Machine-learning estimates, not calculations

Within ML-estimated r2SCAN+rVV10, fcc aluminum(110)/cubic iridium(100) is found to have a work of separation of 6 J m-2. Pt<sub>3</sub>Sn(111) bonded to C-terminated antiperovskite-structured Ti<sub>3</sub>AlC(001) was studied in ML-estimated r2SCAN+rVV10 (remark: this method has passed no lab check, and failed one on pairs that react), where its work of separation equals 3.5 J m-2. Within ML-estimated r2SCAN+rVV10, F-43m InP(110) on Pnma CaZrO3(001) is found to have a work of separation of 1.2 J m-2. Within ML-estimated r2SCAN+rVV10, cubic SiC<sub>2</sub>N<sub>4</sub>(111)/orthorhombic barium chloride (001) is found to have a work of separation of 0.8 J m-2. Within ML-estimated r2SCAN+rVV10, hexagonal Mo<sub>2</sub>GaC(0001)/CsCl-type HoHg(111) is found to have a work of separation of 3.5 J m-2. Within ML-estimated r2SCAN+rVV10, Im-3m Li(100) on Im-3m V(100) is found to have a work of separation of 1.7 J m-2. tetragonal titanium trialuminide (101)/cubic FeNi<sub>3</sub>(111) was studied in ML-estimated r2SCAN+rVV10, where its work of separation equals 3.9 J m-2. orthorhombic potassium peroxide (110)/orthorhombic CsS(011) was studied in ML-estimated r2SCAN+rVV10, where its work of separation equals 0.3 J m-2. Within ML-estimated r2SCAN+rVV10, trigonal zirconium ditelluride (0001)/cubic LuPd(110) is found to have a work of separation of 1.6 J m-2. orthorhombic Pd<sub>3</sub>S(110)/tetragonal gold(I) iodide (001) was studied in ML-estimated r2SCAN+rVV10 (remark: this method failed a lab check: work of separation), where its work of separation equals 0.7 J m-2. Within ML-estimated r2SCAN+rVV10, orthorhombic hafnium disilicide (021)/cubic ruthenium aluminide (100) is found to have a work of separation of 5.9 J m-2. P6/mmm LaGa2(0001) on P63/mmc Hf2S(0001) was studied in ML-estimated r2SCAN+rVV10, where its work of separation equals 3.2 J m-2. Within ML-estimated r2SCAN+rVV10, fcc copper(110)/Ruddlesden-Popper Ba<sub>2</sub>ZrS<sub>4</sub>(001) (remark: this method failed a lab check: work of separation) is found to have a work of separation of 1.2 J m-2. orthorhombic ruthenium diboride (110)/orthorhombic magnesium germanium nitride (010) was studied in ML-estimated r2SCAN+rVV10 (remark: this method failed a lab check: work of separation), where its work of separation equals 2.6 J m-2. Within ML-estimated r2SCAN+rVV10, antiperovskite K<sub>3</sub>OI(100)/zinc-blende beryllium telluride (110) is found to have a work of separation of 0.5 J m-2. β′-TaRu(110)/tetragonal Nb<sub>3</sub>Si<sub>2</sub>(100) was studied in ML-estimated r2SCAN+rVV10, where its work of separation equals 4.6 J m-2. cubic cesium fluoride (100)/orthorhombic Ba<sub>3</sub>P<sub>4</sub>(100) was studied in ML-estimated r2SCAN+rVV10, where its work of separation equals 0.4 J m-2. zircon-type zirconium silicate (100)/rhombohedral calcium cyanamide (01-12) was studied in ML-estimated r2SCAN+rVV10, where its work of separation equals 0.8 J m-2. Within ML-estimated r2SCAN+rVV10, palladium(111) bonded to Al-terminated aluminium diboride-structured aluminum diboride (0001) (remark: this method has passed no lab check, and failed one on pairs that react) is found to have a work of separation of 4.9 J m-2. olivine-type beryllium aluminate (010)/monazite neodymium phosphate (010) was studied in ML-estimated r2SCAN+rVV10, where its work of separation equals 1.1 J m-2. Within ML-estimated r2SCAN+rVV10, CoAl(110) on MgCO3(10−14) (calcite structure) (remark: this method failed a lab check: a work of adhesion's change between two substrates) is found to have a work of separation of 0.5 J m-2. Within ML-estimated r2SCAN+rVV10, trigonal Li<sub>2</sub>CeP<sub>2</sub>(0001)/cubic sodium bromide (100) is found to have a work of separation of 0.3 J m-2. bismuth(0001) bonded to indium oxide (01−12) (corundum type) was studied in ML-estimated r2SCAN+rVV10 (remark: this method failed a lab check: a work of adhesion's change between two substrates), where its work of separation equals 0.6 J m-2. Within ML-estimated r2SCAN+rVV10, emplectite BiCuS<sub>2</sub>(001)/cubic sodium fluoride (100) is found to have a work of separation of 0.3 J m-2. Within ML-estimated r2SCAN+rVV10, AlB2-type yttrium disilicide (10-10)/C49 zirconium disilicide (010) is found to have a work of separation of 2.8 J m-2. Within ML-estimated r2SCAN+rVV10, beryllium(0001) bonded to Zr-terminated 211 MAX-structured zirconium tin carbide (0001) (remark: this method has passed no lab check, and failed one on pairs that react) is found to have a work of separation of 3.8 J m-2. hexagonal Ti<sub>2</sub>AlC(0001)/rhombohedral alumina(11-23) was studied in ML-estimated r2SCAN+rVV10 (remark: this method failed a lab check: work of separation), where its work of separation equals 2.4 J m-2. Pmmn Cu3Al(001) on P63/mmc Sr(10-11) was studied in ML-estimated r2SCAN+rVV10, where its work of separation equals 1.9 J m-2. Within ML-estimated r2SCAN+rVV10, orthorhombic V<sub>3</sub>B<sub>4</sub>(001)/β-Mo<sub>2</sub>N(001) is found to have a work of separation of 6.4 J m-2. Within ML-estimated r2SCAN+rVV10, hexagonal Nb<sub>3</sub>Se<sub>4</sub>(10-10)/fluorite thorium dioxide (110) (remark: this method failed a lab check: work of separation) is found to have a work of separation of 1.1 J m-2. I41/amd Mo2N(101) on P-4m2 CdZnTe2(100) [zincblende (110)] was studied in ML-estimated r2SCAN+rVV10 (remark: this method failed a lab check: work of separation), where its work of separation equals 2.3 J m-2. Within ML-estimated r2SCAN+rVV10, hexagonal SrAg<sub>5</sub>(0001)/cubic SrMg(111) is found to have a work of separation of 1.9 J m-2.